Output of a DFT surrogate (not calculations)

formula & symmetry & functional & average electron effective mass [m0] \\
\hline
LiAsSe2 & R-3m & ML-r2SCAN & 0.210 \\